Surrogate-model predictions

formula	space group	system	theory	remark	result
monoclinic ZrO2	-	Be_Zr substitution next to a hydrogen interstitial	ML-predicted HSE06	shallow levels aren't counted	-1/-3 charge-state transition energy above the VBM 4.67 eV
β-Ga2O3	-	P-on-Ga substitution adjacent to Nb on the Ga sublattice	ML-estimated HSE06	-	pair binding energy for a Fermi level at the host's own trapped hole's level -0.99 eV
4H-SiC	P63mc	Mg on C's site next to vanadium (V, which isn't a vacancy) on Si's site	ML-estimated HSE06	-	association energy for p-type limit, EF = Ev (energy cost of separating the pair) 0.5 eV
CaF2	Fm-3m	complex of the B_Ca substitutional defect and one Li atom in an interstitial position at nearest-neighbour separation	ML-predicted HSE06	-	fixed-charge binding energy for B_Ca(-1) + Li_i(+1) → B_Ca–Li_i(0) 1.61 eV